Crystal  Symmetry  Method  C12 [GPa]
Al4La2Pd3Sc  #115  ML-r2SCAN meta-GGA  62
MnIn4  Im-3m  ML-r2SCAN meta-GGA  27